Approximate values from a learned model for known or invented materials (not first-principles results):

Task: estimate the ML-r2SCAN meta-GGA result for Li3Bi2PuS6 (space group C2/m).
Answer: energy offset of the next same-spin conduction band 0.02 eV

Q: What does ML-r2SCAN meta-GGA give for Ag2CuAs2O7 (space group C2/c, monoclinic)?
A: The energy offset of the next same-spin conduction band is 0.02 eV.

Q: What does ML-r2SCAN+U give for RbNaCrO3 (rubidium sodium chromium oxide) (space group P-1, triclinic)?
A: The energy offset of the next same-spin conduction band is 0.06 eV.

Q: What does ML-r2SCAN+U give for CuScO(AsO4) (space group Pnma, orthorhombic)?
A: The energy offset of the next same-spin conduction band is 0.00 eV.

Task: estimate the ML-r2SCAN meta-GGA result for Eu2Ca3Br10 (space group C2/m).
Answer: energy offset of the next same-spin conduction band 0.12 eV

Q: What does ML-r2SCAN meta-GGA give for Sr2Gd(CO3)2F3 (space group Pbcn)?
A: The energy offset of the next same-spin conduction band is 0.00 eV.

Task: estimate the ML-r2SCAN+rVV10 result for Tl2MnZr2Se6 (space group C2/m).
Answer: energy offset of the next same-spin conduction band 0.01 eV

Task: estimate the ML-r2SCAN+U result for Nb3V(NO4)6 (space group Cm, monoclinic).
Answer: energy offset of the next same-spin conduction band 0.02 eV